Estimates for ideal, clean interfaces

ML-estimated r²SCAN+rVV10 gives SrN6(011)/RbTmS2(10-14) a work of separation W_sep of 0.38 J m⁻².
ML-estimated r²SCAN+rVV10 gives BAs(110)/monoclinic BiVO4(11-1) a work of separation W_sep of 1.28 J m⁻².